Estimated by a model fitted to DFT

MgO, Te at the O position paired with Ti at the Mg position by estimated HSE06 → E_bind (isolated defects minus complex) for EF = Ev + Eg/2 0.61 eV
tetragonal SnO, Ag at the Sn position paired with a F interstitial by ML-predicted HSE06 (remark: shallow levels aren't counted) → trap level Et − Ev (1-/2-) 0.53 eV
cubic diamond (C), substitutional Ga atom paired with a substitutional N atom by ML-HSE06 → E_bind (isolated defects minus complex) for n-type limit, EF = Ec 1.02 eV
hexagonal La2O3, C at the La position paired with N at the O position by ML-HSE06 → E_bind (isolated defects minus complex) for neutral pair from neutral constituents 3.61 eV
zinc blende ZnS in No. 216, Ba at the Zn position paired with a native S interstitial by surrogate HSE06 (remark: shallow levels aren't counted) → trap level Et − Ev (2+/1+) 0.31 eV
anatase TiO2 in No. 141, Ta hopping between interstitial positions, q=+2 by ML-estimated r²SCAN → migration barrier 1.62 eV
InGaZnO4 in No. 10, Si at the O position paired with a Co interstitial, ordered alloy structure by surrogate HSE06 (remark: shallow levels aren't counted) → trap level Et − Ev (2+/1+) 1.64 eV
alpha-Al2O3 in R-3c, As on O's site next to Zn on Al's site by ML-HSE06 (remark: shallow levels aren't counted) → acceptor ionization energy (0/1-) 3.23 eV
zinc-blende GaAs in F-43m, interstitial C next to interstitial H by ML-HSE06 (remark: shallow levels aren't counted) → trap level Et − Ev (1+/0) 0.6 eV
baddeleyite-type HfO2, Be at the Hf position paired with S at the O position by ML-predicted HSE06 (remark: shallow levels aren't counted) → trap level Et − Ev (0/2-) 2.8 eV
rutile SnO2 in P42/mnm, As on Sn's site next to B on Sn's site by estimated HSE06 → E_bind (isolated defects minus complex) for As_Sn^{•} + B_Sn′ → (As_Sn–B_Sn)^{×} 0.63 eV
4H-SiC in No. 186, Ti at the C position paired with a Cu interstitial by ML-predicted HSE06 → E_bind (isolated defects minus complex) for Ti_C^{•} + Cu_i^{•} → (Ti_C–Cu_i)^{••} 0.39 eV
zircon-type ZrSiO4, Br at the O position paired with C at the O position by surrogate HSE06 → E_bind (isolated defects minus complex) for EF = Ev + Eg/2 0.9 eV
rutile GeO2 in No. 136, I at the O position paired with a Ge vacancy by ML-estimated HSE06 (remark: shallow levels aren't counted) → acceptor ionization energy (0/1-) 1.72 eV
CaF2 in No. 225, Sb at the Ca position paired with Y at the Ca position by ML-predicted HSE06 → E_bind (isolated defects minus complex) for Sb_Ca′′′ + Y_Ca^{•} → (Sb_Ca–Y_Ca)′′ 1.63 eV
baddeleyite (ZrO2), Ti at the Zr position paired with a Li interstitial by surrogate HSE06 (remark: shallow levels aren't counted) → trap level Et − Ev (2+/1+) 0.31 eV